Estimates, from a fitted model

Columns: ML-estimated bandgap [eV]; ML-estimated bulk modulus K [GPa]
Ge0.05Ba0.95Se0.95S0.05: 2.95 41.8
YbTaS4: 1.74 59
Te0.85Pb2Au0.15Se: 0.31 44.4
Rb2MnH9: 3.54 15.8
Ti6CuIn5Se27: 0.72 36.4
Ni0.9Nb0.1O: 3.26 189
Sr6P2O11: 5.97 91
Rb0.22Cs0.78PbI3: 1.88 11.5
Rb3LaAs2S8: 2.44 18.4
NaSm(BrS3)2: 2.19 21.9
KCdP: 1.05 35.2
MoPO3: 2.29 94
Ca2LuNbO6: 3.96 150
Li2Dy2Ti3O10: 3.52 148
MnC2S2N1.9P0.1: 4.10 21.2
Ca3Ir2O5F4: 1.05 107